| formula | symmetry | theory | spectral position of the reflectivity minimum [nm] |
|---|---|---|---|
| Sc11Sb3Se11 | Amm2, No. 38 | ML-r2SCAN+rVV10 | 639 |